Machine-learning estimates:

amorphous aluminum zirconium boron oxynitride (Zr/(Al+Zr+B) = 0.14, B/(Al+Zr+B) = 0.1, N/(N+O) = 0.5) by ML-r2SCAN+rVV10 (remark: a learned potential made the glass) -> mass density (ρ) 3.47 g/cc
VH2/c-BN (110) by ML-r2SCAN with HSE06 band edges (remark: this method failed a lab check) -> Ec − EF at the interface 3.04 eV
amorphous Se0.51Ge0.3As0.15Sb0.04 by ML-r2SCAN+rVV10 (remark: a learned potential made the glass) -> elastic modulus 22.7 GPa
ScRh/GaN (000-1) by ML-r2SCAN with HSE06 band edges (remark: this method failed a lab check) -> Ec − EF at the interface 0.79 eV
orthorhombic La3SbO7(010) slab (space group Cmcm, no. 63) by ML-r2SCAN -> surface energy γ 1.09 J/m2
rhombohedral NaInO2 (sodium indate) (space group R-3m, no. 166), Na_i diffusion, ion charge: 1, path: the easiest by ML-HSE06 on a learned potential's paths -> activation energy for migration 0.31 eV
MgI2 (0001) (P-3m1) covered by Al6Ge5 (11-20) (R-3c) by ML-r2SCAN+rVV10 (remark: this method failed a lab check) -> work of separation per unit area 0.18 J/m2
orthorhombic Ca8Zn3Ge16Pd2Au9 (space group Amm2, no. 38) by ML-r2SCAN -> shear modulus of elasticity 27.6 GPa
tetragonal Al2FeGa3Si4 (space group P-4m2, no. 115) by ML-r2SCAN -> ΔEf 0.09 eV/atom
triclinic CsKSc2Zn2Cl12 (space group P1, no. 1) by ML-r2SCAN+rVV10 -> effective mass of holes 8.1 m0
rhombohedral ScBa3Re2Se8 (space group R-3m, no. 166) by ML-HSE06 -> predicted electronic band gap 0.70 eV
amorphous Al0.56Si0.18B0.17Sr0.09O1.55 by ML-r2SCAN+rVV10 (remark: a learned potential made the glass) -> mass density (ρ) 2.88 g/cc
triclinic Zn2P2Se6 (zinc phosphorus triselenide) (space group P1, no. 1) by ML-r2SCAN+rVV10 -> effective mass of holes 0.95 m0
rhombohedral NbV3FeNi2O9 (space group R3, no. 146), at 300 K by ML-r2SCAN+U -> isotopically pure κph 8.2 W/(m K)
amorphous Al0.58Si0.21Li0.21O1.39 by ML-r2SCAN+rVV10 (remark: a learned potential made the glass) -> mass density (ρ) 2.71 g/cc
Al0.1875Ga0.8125As0.4375Sb0.5625–ZnSeTe (Te fraction 0.25) heterointerface (substrate: ZnSe0.75Te0.25(110)) by ML-HSE06 + SOC (remark: this method failed a lab check) -> conduction band offset of ZnSe0.75Te0.25 with respect to Al0.1875Ga0.8125As0.4375Sb0.5625 -0.12 eV
hexagonal ScZnIn (space group P6_3mc, no. 186), neutral In vacancy (VIn), In-rich by ML-r2SCAN -> formation enthalpy 2.47 eV
tetragonal Mn2Ni4Zn2C (space group I4/mmm, no. 139) by ML-r2SCAN -> ΔEf -0.14 eV/atom
amorphous Hf0.64Mg0.21Ta0.15O1.87 by ML-r2SCAN+rVV10 (remark: a learned potential made the glass) -> mass density (ρ) 8.42 g/cc
amorphous Al0.73Si0.21Ti0.06O1.64 by ML-r2SCAN with HSE06's shift (remark: a learned potential made the glass; this method failed a lab check) -> predicted Tauc gap 4.39 eV
orthorhombic La2Te3 (lanthanum(III) telluride) (space group Fddd, no. 70), La vacancy (V_La) diffusion, ion charge: 3, path: the easiest by ML-r2SCAN+rVV10 on a learned potential's paths -> activation energy for migration 1.26 eV
1L-ZrS2 contacted by Pt3Sn (111) by ML-r2SCAN+rVV10 -> energy per unit area to separate the interface into unrelaxed slabs 1.05 J/m2
amorphous Ta69Si26Zn5 oxide by ML-r2SCAN with HSE06's shift (remark: a learned potential made the glass; this method failed a lab check) -> predicted Tauc gap 4.86 eV
cubic Ag2CrO4 (silver chromate) (space group Fd-3m, no. 227) by ML-DD-r2SCANH with spin-orbit coupling -> predicted electronic band gap 2.75 eV
fcc silver, single copper impurity atom by ML-r2SCAN -> solution energy relative to the elemental solute 0.42 eV
tetragonal Al3GeSe2 (space group P4/mmm, no. 123) by ML-r2SCAN -> unscreened plasma frequency 4.89 eV
tetragonal Mo2Ni9Mn (space group P4/mmm, no. 123), neutral Mo vacancy (VMo), Mo-rich by ML-r2SCAN -> formation enthalpy 0.42 eV
amorphous aluminum lanthanum calcium oxynitride (La/(Al+La+Ca) = 0.13, Ca/(Al+La+Ca) = 0.09, N/(N+O) = 0.54) by ML-r2SCAN+rVV10 (remark: a learned potential made the glass) -> mass density (ρ) 3.67 g/cc
tetragonal YZnGa2Al (space group I-4m2, no. 119), neutral Al vacancy (VAl), Al-rich by ML-r2SCAN -> formation enthalpy 0.46 eV
hexagonal La3AlTiSe7 (space group P6_3, no. 173) by ML-r2SCAN+rVV10 -> predicted electronic band gap 0.36 eV
tetragonal LaPd2Zn4(110) slab (space group P4_2/mnm, no. 136) by ML-r2SCAN -> surface energy γ 1.18 J/m2
orthorhombic BaCuCrS3 (space group Cmcm, no. 63), Cu interstitial (Cu_i), in the growth that favours it most by ML-r2SCAN+rVV10 with HSE06 band edges (remark: further charges may be stable) -> E_form (EF at midgap) 1.05 eV